{"compound": "orthorhombic Al₄As₃Ir₃S₉", "space_group": "No. 29", "method": "ML-HSE", "electronic permittivity": 8}
{"compound": "Sr4Bi2S", "space_group": "I4/mmm", "method": "ML-r2SCAN+rVV10", "mean electron effective mass [electron masses]": 0.20}
{"compound": "cubic NbSi₃", "space_group": "No. 225", "method": "ML-r²SCAN", "resistivity at 300 K [μΩ cm]": 15}
{"compound": "orthorhombic BaCaMgTe₃", "space_group": "No. 63", "method": "ML-r2SCAN+rVV10", "hole mass [m_e]": 0.7}
{"compound": "Ag(111)/caesium chloride-structured RuSi(110) interface", "method": "ML-r2SCAN+rVV10", "remark": "this method failed a lab check", "work of separation [J/m²]": 2.3}
{"compound": "cubic NiRe₃Ti₄", "space_group": "No. 229", "system": "(110) surface plane", "method": "ML-r²SCAN", "adsorption energy of H2O by r2SCAN [eV]": -1.0}
{"compound": "orthorhombic AcGeSn", "space_group": "No. 74", "system": "(121) surface plane", "method": "an ML model of the study of adsorption in HSE06 (starting from r2SCAN's structures)", "adsorption energy of OH by HSE06 [eV]": -1.2}
{"compound": "amorphous Te36Ge12Se52", "method": "ML-r2SCAN+rVV10", "remark": "a learned potential made the glass", "Young's modulus [GPa]": 16}
{"compound": "monoclinic Al₈H₈SeTe₇", "space_group": "No. 8", "method": "ML-HSE", "estimated band gap [eV]": 3.0}
{"compound": "Gd₃Si₅ on β-Ga₂O₃(2̄01)", "method": "ML-r2SCAN with HSE06 band edges", "remark": "this method failed a lab check; 4f levels left out", "electron barrier [eV]": -0.3}
{"compound": "orthorhombic Ag₂GeMgS₄", "space_group": "No. 17", "system": "magnesium-on-silver antisite", "method": "ML-HSE", "remark": "further charges may be stable", "transition level above valence band (+1/0) [eV]": 2.3}
{"compound": "cubic ZnS(100)/sulvanite-type Cu₃VSe₄(110) stack", "method": "ML-r2SCAN+rVV10", "remark": "this method failed a lab check", "work of separation [J/m²]": 0.9}